Learned estimates of DFT results for known or invented materials (not simulated directly).

| Compound | Space group | Method | Remark | Result |
|---|---|---|---|---|
| Mn9Cr7Pd3Pt44 | R3m | ML-r²SCAN | - | modulus of rigidity 88 GPa |
| LaNiAuGa | F4̄3m | ML-r²SCAN | - | Drude plasma frequency 4.86 eV |
| Rh alloyed with Ta (T = 500 K) | - | ML-r²SCAN | - | grain boundary segregation free energy -0.19 eV |
| Ba3HfCr2As2O16 | P1 | ML-r²SCAN | - | effective mass of electrons 16.8 m0 |
| Hg₀.₀₆₂₅Mg₀.₉₃₇₅S/In₀.₃₇₅Ga₀.₆₂₅P interface grown on GaAs(001) | - | ML-HSE06 with spin–orbit coupling | this method failed a lab check | barrier height for electrons going from the first layer to the second layer -0.04 eV |
| Ba₄Ge₂Ir₂PdO₁₃ | P1 | ML-HSE06 | - | estimated Eg 1.77 eV |
| Sr₂Ge₃O₈ | C2/m | ML-r2SCAN+U | - | modulus of rigidity 53 GPa |
| Al₀.₀₆₂₅Ga₀.₉₃₇₅As₀.₄₃₇₅Sb₀.₅₆₂₅/Al₀.₀₆₂₅Ga₀.₉₃₇₅Sb interface grown on InAs(001) | - | ML-HSE06 with spin–orbit coupling | this method failed a lab check | barrier height for holes going from the first layer to the second layer -0.10 eV |